README: all listed values are machine-learned estimates of what the stated method would give and should not be cited as calculations or measurements. Some random noise has been added.

Checked the surrogate DFT (r2SCAN) energy of segregation (dopant at the optimal interface site minus dopant in the semiconductor) for the Al interstitial at the plane of contact between Zr₅Si₃ and silicon(111) (remark: an idealized interface) and got -2.5 eV.
Q: What is the surrogate hybrid DFT (HSE06) binding energy (positive if they attract) (between neutral defects) for a Br_Sb-Y_Ga pair in GaSb-I? A: 1.1 eV.
Applied to the C_Si substitutional defect at the junction of zirconium monogermanide and silicon(111) (remark: an idealized interface), surrogate DFT (r2SCAN) gives the bulk-to-interface segregation energy as about -2.0 eV.
Method: surrogate hybrid DFT (HSE06); property: Eb (positive = bound) for neutral defects; structure: the Br_O-Pd_i complex in alpha-quartz SiO2; value: 0.5 eV.
Checked the surrogate r²SCAN+rVV10 relaxed work of separation (impurity left on the energetically preferred surface) for the cobalt aluminide (110)/WSi-terminated pentatungsten trisilicide (110) interface after the addition of 3.0e14 S atoms per square centimetre (remark: this method has passed no lab check, and failed one on pairs that react) and got 2.8 J m⁻².
The surrogate hybrid DFT (HSE06) binding energy for neutral defects (> 0 is attractive) for a defect pair of substitutional Sr on the Ge site and Fe in an interstitial position in zinc-blende SiGe (compositionally ordered alloy) is about 2.6 eV.
According to surrogate hybrid DFT (HSE06), the complex binding energy (neutral defects, positive = bound) for a nearest-neighbor Al_i–Li_Si pair in zinc-blende SiC equals about 7.4 eV.
Turning to N at an interstitial site held at a complex of one vacancy and two Sb on adjoining lattice sites in α-Ge, the surrogate hybrid DFT (HSE06) interstitial detachment energy (cost of moving the added interstitial far from the cluster, all species neutral) amounts to 2.06 eV.
We consider substitutional Te on the Si site at the junction of IrGa (relaxed from COD 1523837) and silicon(110) (remark: an idealized interface), for which the surrogate DFT (r2SCAN) bulk-to-interface transfer energy (dopant energy at the best interface site minus that in the semiconductor) is -2.10 eV.
Our surrogate hybrid DFT (HSE06) estimate of the pair binding energy (energy cost of separating the pair) for neutral pair from neutral constituents for the Li_i–Y_Si complex in beta-Si3N4 is 4.6 eV.
